Machine-learning estimates, not calculations

HfZrO4 (Pc), B at the Zr position adjacent to Sr at the Hf position, alloy in an ordered configuration by surrogate DFT-HSE06 => binding energy E_b (positive if bound) for neutral pair from neutral constituents 1.83 eV
zinc-blende GaP (F-43m), Si on P's site next to W on Ga's site by ML-predicted DFT-HSE06 => binding energy E_b (positive if bound) for neutral pair from neutral constituents 2.2 eV